These calculated values have been blurred a little, so none is exact.

The table lists the approximate r2SCAN meta-GGA binding energy E_b for (Be_C–Va_C)⁺ from Be_C⁰ + Va_C⁺ (energy cost of separating the pair) for Be on C's site next to a vacancy of C in C (Fd-3m) as about 4.6 eV.
The approximate r2SCAN meta-GGA GB segregation energy at the energetically preferred site for Mn-doped Au at 750 K is about -0.2 eV.
The approximate r2SCAN meta-GGA data give the grain boundary segregation free energy for Rh-doped Cu at 750 K as about -0.25 eV.
Estimated binding energy E_b for (N_O–Ta_Hf)⁰ from N_O⁻ + Ta_Hf⁺ (energy cost of separating the pair) for N on O's site next to Ta on Hf's site in HfZrO4 (Pc, an ordered alloy) (approximate PBE0): about 0.91 eV.
Approximate r2SCAN+rVV10 with HSE06 band edges valence-band edge of Mo₀.₅W₀.₅S₂ above that of PtSTe for 1L-PtSTe/1L-W₀.₅Mo₀.₅S₂ (remark: this method failed a lab check: barrier for holes): about -1.5 eV.
In this work, the segregation energy from bulk GaN for the AlN/GaN(0001) heterojunction with an interfacial Cu interstitial (2.85×10¹⁴ cm⁻²) at the approximate r2SCAN meta-GGA level is 0.2 eV.
Estimated (-/2-) defect level above the top of the valence band for a vacant O site complexed with a C dopant on an O site in α-Al₂O₃ (R3̄c, rhombohedral) (remark: the host may rearrange around C_O–v_O(-2)) (approximate r2SCAN meta-GGA): 4.61 eV.
Approximate r2SCAN+rVV10 with HSE06 band edges predicts the conduction-band edge of HfSiO₄ above that of YBO₃ for I41/amd HfSiO4(101) on Cmcm YBO3(100) to be about -0.22 eV.
Method: approximate HSE06 hybrid DFT; property: max. E_TS over solute jumps; structure: Cl migration by the vacancy mechanism in ZrSiO4 (I41/amd, zircon-type, on O's site, paired with a vacancy of O, charge +1) (remark: At the highest saddle the closed shell isn't the lowest electronic state); value: 3.89 eV.
We report the approximate r2SCAN meta-GGA impurity-vacancy binding energy (positive for attraction) for diffusion of Ru-site Sn via Ru vacancies in Ru (P6₃/mmc, hexagonal, hcp) as 0.6 eV.
For a system consisting of sample 4 of the contact of amorphous Mo₀.₃₃Si₀.₆₇ on silicon with Si replaced by Sb at plane 2, site 1 (4 Si neighbours), the approximate r2SCAN (VASP, relaxed, cells: 2, spin orbit: False) Φ_Bn shift is -0.44 eV.
Approximate HSE06 hybrid DFT predicts the segregation energy from bulk Al₀.₂₅Ga₀.₇₅N for C_N at the Al₀.₂₅Ga₀.₇₅N/GaN(0001) interface (2.85×10¹⁴ cm⁻²) to be -0.33 eV.
